Output of a DFT surrogate for real and hypothetical materials:

We ran ML-r²SCAN with HSE06 band edges on the point defect Sb_i in Ba1 Li1 Sb1 (Pnma) (remark: further charges may be stable) and found that its (0/+1) level relative to the valence band maximum is 0.35 eV.
When a Pd(100) contact to monolayer Sb2Te3 is calculated with ML-r²SCAN+rVV10, the rigid work of separation is 2.36 J/m2.
We ran ML-r²SCAN+rVV10 on antiperovskite Y3InC (310) and found that its vacuum work function is 2.97 eV.
When a-Ge17.94Nb7.97Ga6.31In1O66.78 is calculated with ML-r²SCAN+rVV10 (remark: a learned potential made the glass), the dens. is 4.12 g/cm³.
When the interface of Al0.8125In0.1875P with ZnSe0.1875S0.8125 on GaAs0.3125Sb0.6875(001) is calculated with ML-HSE06+SOC (remark: this method failed a lab check), the conduction-band offset (ZnS0.8125Se0.1875 minus In0.1875Al0.8125P) is 0.04 eV.
We ran ML-r²SCAN+rVV10 on orthorhombic Bi2O2S(021)/hexagonal NiSb(10-11) (remark: this method failed a lab check) and found that its interface separation energy is 1.21 J/m2.
We ran ML-r²SCAN+rVV10 on Li4 N1 Rb2 Sb1 (Pmm2) and found that its average electron effective mass is 0.268 m₀.
We ran ML-r²SCAN+U on O3 Si1 V1 (R-3) and found that its B_0 is 222 GPa.